A fitted model's guesses for materials that may not exist (not first-principles results):

Compound & Method & Remark & n-type barrier height [eV] \\
\hline
Fm-3m Ag(100) on P-3m1 HfS2(0001) & ML-r2SCAN+rVV10 with HSE06 band edges & this method failed a lab check & 0.23 \\
film of hexagonal NbN(10-10) on NiTiO$_3$(0001) & ML-r2SCAN+rVV10 with HSE06 band edges & this method failed a lab check & 2.89 \\
film of Zr$_2$Ni(110) on Sb$_2$S$_3$(100) & ML-r2SCAN+rVV10 with HSE06 band edges & this method failed a lab check & 0.63 \\
Pm-3m HoHg(110) on F-43m SiGe(110) & ML-r2SCAN+rVV10 with HSE06 band edges & this method failed a lab check; 4f levels left out & 0.66 \\
film of PtSb(10-11) on MgO(100) & ML-r2SCAN+rVV10 with HSE06 band edges & this method failed a lab check & 3.98 \\
film of β-Co(100) on SmSI(0001) & ML-r2SCAN+rVV10 with HSE06 band edges & this method failed a lab check; 4f levels left out & 0.43 \\
P-421c Pd4S(001) on Ia-3 Y2O3(110) & ML-r2SCAN+rVV10 with HSE06 band edges & this method failed a lab check & 2.69 \\
film of Cr$_2$AlC(0001) on Ho$_2$O$_3$(110) & ML-r2SCAN+rVV10 with HSE06 band edges & this method failed a lab check; 4f levels left out & 1.57 \\
film of K(110) on Zr$_3$GeO$_8$(101) & ML-r2SCAN+rVV10 with HSE06 band edges & this method failed a lab check & 1.18 \\
film of LaRh(010) on SnF$_3$(100) & ML-r2SCAN+rVV10 with HSE06 band edges & this method failed a lab check & 0.64 \\
P-62m Pd2Si(10-10) on P42/mnm MgF2(110) & ML-r2SCAN+rVV10 with HSE06 band edges & this method failed a lab check & 2.89 \\
film of Mo$_3$Ga(110) on BeS(110) & ML-r2SCAN+rVV10 with HSE06 band edges & this method failed a lab check & 1.50 \\